Machine-learning estimates, not calculations

Q: What does ML-estimated HSE06 give for the Cd-on-In substitution paired with Nb occupying one In site at nearest-neighbour distance in bixbyite In2O3?
A: The binding energy (Fermi level at mid-gap) is 1.01 eV.

Q: What does estimated HSE06 give for Ge on Si's site next to O on Si's site in diamond cubic Si (Fd-3m)?
A: The binding energy for Ge_Si(0) + O_Si(+2) → Ge_Si–O_Si(+2) is 0.25 eV.

Task: estimate the ML-HSE06 result for a single Mn interstitial next to Cd substituting for W in 2H-WSe2 (P63/mmc).
Answer: complex binding energy, Cd_W(-2) + Mn_i(+1) → Cd_W–Mn_i(-1) 2.17 eV

Q: What does estimated HSE06 give for substitutional Nb on the Zn site next to the Cl_Se substitutional defect in zinc-blende ZnSe (F-43m)?
A: The binding energy of the neutral pair is 0.93 eV.

Q: What does estimated HSE06 give for Lu at a site normally held by Hf immediately neighbouring a single Si atom replacing Hf in HfZrO4 (Pc) (an ordered alloy)?
A: The stabilization energy of the pair in Lu_Hf(-1) + Si_Hf(-2) → Lu_Hf–Si_Hf(-3) is -0.13 eV.

Task: estimate the surrogate HSE06 result for a Li_i interstitial beside interstitial H in monoclinic HfO2.
Answer: binding energy for E_F pinned at mid-gap -0.09 eV

Task: estimate the surrogate HSE06 result for a C_Al substitution paired with a Sc_Al substitution in alpha-Al2O3 (R-3c).
Answer: complex binding energy for total charge -4 2 eV

Task: estimate the estimated HSE06 result for the first-neighbour pair formed by substitutional Ni on the Ga site and one Y atom in place of a host Ga atom in wurtzite GaN (P63mc).
Answer: binding energy of the 0 complex 0.14 eV

Task: estimate the surrogate HSE06 result for a beryllium atom occupying a zinc site paired with a hydrogen interstitial in wurtzite ZnO.
Answer: pair binding energy for a Fermi level at the valence band's top 0.29 eV

Task: estimate the ML-estimated HSE06 result for a single Li interstitial next to a single As atom replacing Si in β-SiC.
Answer: binding energy for all-neutral constituents -0.47 eV

Task: estimate the ML-predicted HSE06 result for Sr occupying one Al site and Mn at an interstitial site on neighbouring sites in zinc-blende AlAs.
Answer: binding energy (positive if they attract) (between neutral defects) 1.7 eV

Task: estimate the ML-estimated HSE06 result for a carbon atom at an interstitial site next to a Fe_i interstitial in β-Ga2O3.
Answer: binding energy with pair and constituents neutral 0.63 eV

Q: What does ML-predicted HSE06 give for the Sn_B substitutional defect with substitutional Be on the B site as its nearest neighbour in bulk hexagonal BN?
A: The binding energy (Fermi level at the valence band's top) is 0.81 eV.

Task: estimate the estimated HSE06 result for In replacing a Zr atom paired with Ta at a Zr site in monoclinic ZrO2.
Answer: binding energy for all-neutral constituents 4.26 eV

Q: What does ML-estimated HSE06 give for Ni at an interstitial site with one S atom in place of a host O atom as its nearest neighbour in orthorhombic Si2N2O?
A: The binding energy (positive if they attract) (between neutral defects) is 0.58 eV.

Task: estimate the surrogate HSE06 result for a nearest-neighbor pair of a Li interstitial and interstitial H in germanium.
Answer: complex binding energy with E_F at the valence band's top 0.02 eV

Task: estimate the surrogate HSE06 result for Ta on Mo's site next to interstitial Fe in bulk 2H-MoS2.
Answer: binding energy (positive if they attract) (Ta_Mo(-1) + Fe_i(+2) → Ta_Mo–Fe_i(+1)) 0.99 eV

Task: estimate the estimated HSE06 result for interstitial hydrogen beside substitutional lithium on the copper sublattice in cuprite (Cu2O).
Answer: neutral complex dissociation energy 0.18 eV

Q: What does estimated HSE06 give for one Mg atom in place of a host Si atom as a nearest neighbour of Zn substituting for Si in β-Si3N4?
A: The pair binding energy (Mg_Si(0) + Zn_Si(0) → Mg_Si–Zn_Si(0)) is 1.01 eV.

Q: What does ML-HSE06 give for the Sn_Ge-V_Si complex in zinc-blende SiGe (an ordered alloy)?
A: The defect-pair binding energy for Sn_Ge(0) + v_Si(-1) → Sn_Ge–v_Si(-1) is 0.71 eV.

Q: What does ML-estimated HSE06 give for Fe on the Al sublattice directly beside Ca at a site normally held by Al in wurtzite AlN (P63mc)?
A: The binding energy (positive if they attract) (Ca_Al(-1) + Fe_Al(-1) → Ca_Al–Fe_Al(-2)) is -0.43 eV.

Task: estimate the ML-HSE06 result for Cl substituting for O and an extra Cr atom between lattice sites on neighbouring sites in fluorite CeO2.
Answer: binding energy (positive if they attract) (Cl_O(+1) + Cr_i(+4) → Cl_O–Cr_i(+5)) -0.22 eV

Q: What does estimated HSE06 give for substitutional P on the Si sublattice paired with a H atom at an interstitial site in quartz (SiO2) (P3221)?
A: The binding energy (positive if they attract) (Fermi level at mid-gap) is -0.01 eV.

Q: What does estimated HSE06 give for In on Y's site next to a vacancy of Y in cubic Y2O3 (Ia-3)?
A: The energy released by the reaction In_Y(0) + v_Y(+1) → In_Y–v_Y(+1) is 0.55 eV.